Estimates for ideal, clean interfaces

Sn(100) on Ta2Si(112) (CuAl2 structure)
functional: ML-predicted r²SCAN+rVV10
remark: this method has passed no lab check, and failed one on pairs that react
work of separation: 2.4 J/m²

Ti (0001) on top of Sr2B2O5 (001)
functional: ML-predicted r²SCAN+rVV10
remark: this method failed a lab check: work of separation
work of separation: 1.4 J/m²

RuAl (110) bonded to WB (110)
functional: ML-predicted r²SCAN+rVV10
remark: this method has passed no lab check, and failed one on pairs that react
work of separation: 4 J/m²

TiNiSn (110) on top of AgLaOS (102)
functional: ML-predicted r²SCAN+rVV10
work of separation: 1.8 J/m²

NiGe (101) on top of GdNbO4 (22-1)
functional: ML-predicted r²SCAN+rVV10
remark: this method failed a lab check: work of separation
work of separation: 1.2 J/m²

I-42m Cu2HgGeS4(001) on I-4 Cu2ZnSnS4(001)
functional: ML-predicted r²SCAN+rVV10
work of separation: 1 J/m²

TmMg (100) on top of RuSi (100)
functional: ML-predicted r²SCAN+rVV10
remark: this method failed a lab check: work of separation
work of separation: 3.7 J/m²

rhombohedral Ga2O3 (0001) on top of ZrS2 (0001)
functional: ML-predicted r²SCAN+rVV10
work of separation: 0.4 J/m²

WSi2 (110) on top of Co2FeAl (111)
functional: ML-predicted r²SCAN+rVV10
work of separation: 4.3 J/m²

Pm-3m Ni3Si(100) on P-3m1 Pd3P2S8(0001)
functional: ML-predicted r²SCAN+rVV10
remark: this method failed a lab check: work of separation
work of separation: 1.7 J/m²

NbTe4 (110) on top of Sc2Se3 (001)
functional: ML-predicted r²SCAN+rVV10
remark: this method failed a lab check: work of separation
work of separation: 0.3 J/m²

Fd-3m Ge(100) on I4/mmm Sr3Ti2O7(001)
functional: ML-predicted r²SCAN+rVV10
work of separation: 1.4 J/m²